BeZnP4 (space group No. 5) by ML-HSEsol (remark: without LO-TO splitting) -> highest zone-center phonon 601 cm-1